Properties predicted by machine learning (not simulated directly).

Formula, Symmetry, Functional, Remark, Result
tetragonal ZrAl3(001) contact on tetragonal Ba3In2O6(001), -, ML-r2SCAN+rVV10 with HSE06 band edges, this method failed a lab check, n-SBH -0.41 eV
Fm-3m TiN(100) on Pnma SrSnO3(001), -, ML-r2SCAN+rVV10 with HSE06 band edges, this method failed a lab check, n-SBH -0.11 eV
Cr2N2O11, R-3m, ML-r2SCAN+U, -, B0 13.3 GPa
Zn in Ag at 700 K, -, ML-r2SCAN, -, free energy change per solute atom on segregation from the bulk to grain boundaries -0.14 eV